Rough figures, taken from calculations and perturbed at random

monoclinic HfO2, C_O-Li_i pair
functional: approximate HSE06
remark: C_O–Li_i(+5) may not be converged
complex binding energy for total charge +5: -0.04 eV

4H-SiC [P63mc], vacancy on the C sublattice next to F occupying one C site
functional: approximate HSE06
remark: at or just beyond a band edge in HSE06
(+4/+3) level measured from the valence band maximum: -0.31 eV

alpha-GaN, interstitial lithium beside lithium on the gallium site
functional: approximate HSE06
charge-neutral pair binding energy: 3.92 eV

hafnon, HfSiO4, interstitial Cu [+2], unpaired electrons: 1
functional: approximate r2SCAN
migration barrier (along [0 0 1]): 0.67 eV

diamond cubic Si [Fd-3m], substitutional B on the Si site and F at an interstitial site side by side
functional: approximate HSE06
charge-neutral pair binding energy: 1.86 eV

HfZrO4 [Pc], Y_Hf-Y_Hf pair, an ordered alloy
functional: approximate HSE06
energy lowering upon pairing, Y_Hf(0) + Y_Hf(0) → Y_Hf–Y_Hf(0): -0.13 eV

sapphire (Al2O3), Hf on Al's site next to N on O's site
functional: approximate HSE06
remark: some electrons of Hf_Al(-2) may be the host's own
binding energy with the Fermi level at the conduction band's bottom: -0.41 eV

monoclinic ZrO2, complex of Al in place of one Zr atom and substitutional Ge on the Zr sublattice
functional: approximate HSE06
remark: the host may rearrange around Al_Zr–Ge_Zr(+1)
+1/0 level relative to the VBM: 0.19 eV

bixbyite Y2O3, first-neighbour pair formed by substitutional Ge on the Y site and Zr substituting for Y
functional: approximate HSE06
binding energy of the complex formed via Ge_Y(+1) + Zr_Y(+1) → Ge_Y–Zr_Y(+2): 0.09 eV

beta-Ga2O3 [C2/m], 1NN complex of an interstitial O atom with In occupying one Ga site
functional: approximate HSE06
remark: the host may rearrange around In_Ga–O_i(+2)
pair binding energy (In_Ga(0) + O_i(+1) + h⁺ → In_Ga–O_i(+2)): 0.5 eV

ZnO [P63mc], +2 state of interstitial Be atoms, wurtzite
functional: approximate HSE06
long-range migration barrier (within the (0 0 1) plane): 0.92 eV

C [Fd-3m], first-neighbour pair formed by Al at a site normally held by C and an empty C lattice site
functional: approximate HSE06
binding energy for Al_C(-1) + v_C(0) → Al_C–v_C(-1): 6.55 eV